At the ML-r2SCAN+rVV10 with HSE06 band edges level, the Li2O(111)/ZnTe(110) interface shows a valence band offset of Li2O with respect to ZnTe of -0.02 eV.
According to ML-r2SCAN+rVV10, SmRh(110) grown on Si(100), lattice match 2 (remark: this method failed a lab check) has an ideal work of separation of 2.79 J m-2.
At the ML-r²SCAN level, CaMo2Si2C(001) (No. 123) shows an energy of hydrogen adsorption with the regularized-restored SCAN (r²SCAN) functional of -0.43 eV.
At the ML-r2SCAN+rVV10 level, LiCuTe (lithium copper telluride) (No. 46) shows an effective hole mass of 0.42 m₀.
According to ML-r2SCAN+rVV10, amorphous cobalt-germanium-arsenic (41 at.% Co, 25 at.% Ge and 34 at.% As) (remark: a learned potential made the glass) has an energy of formation of -0.04 eV/atom.
At the ML-HSE06 level, Bi2OSe2 (No. 36) shows a predicted band gap Eg of 1.46 eV.
According to ML-r2SCAN+rVV10, AgMg(110) on ZrO2-ended BaZrO3(001) (cubic perovskite structure) (remark: this method failed a lab check) has an ideal work of separation of 1.03 J m-2.
At the ML-r2SCAN+rVV10 level, amorphous Al70Si23Ti7 oxide (remark: a learned potential made the glass) shows a ρ of 3.02 g/cm³.
At the ML-r²SCAN level, a neutral Co vacancy (V_Co) in SrCo3 intermetallic (No. 166) (Co-rich chemical potentials) shows a defect formation enthalpy ΔHf of 0.60 eV.
At the ML-r2SCAN+rVV10 level, amorphous niobium-silicon-tellurium-selenium (25 at.% Nb, 27 at.% Si, 17 at.% Te and 31 at.% Se) (remark: a learned potential made the glass) shows an elastic modulus (E) of 40.2 GPa.
According to ML-r2SCAN+rVV10, Zn6Cu2WS9O4 (No. 4) (temperature: 300 K) has a lattice thermal conductivity κl in the absence of isotopic disorder of 2.71 W m-1 K-1.
According to ML-r2SCAN+rVV10, the (20-1) surface of KAgZrS3 (potassium silver zirconium sulfide) (No. 11) has a γ_surf of 0.47 J m-2.
At the ML-r2SCAN with HSE06 band edges level, Hf2Pd on an InP(001) substrate (remark: this method failed a lab check) shows a Schottky barrier Φn of 0.28 eV.
At the ML-r2SCAN+U level, V5N8 (Pbca) shows a ΔEf of -0.78 eV/atom.
According to ML-r²SCAN, CuHfMoS4 (copper hafnium molybdenum sulfide) (No. 14) has a bulk modulus of 82 GPa.
According to ML-HSE06, BaSb2SiO8 (P-3) has an optical dielectric constant of 3.22.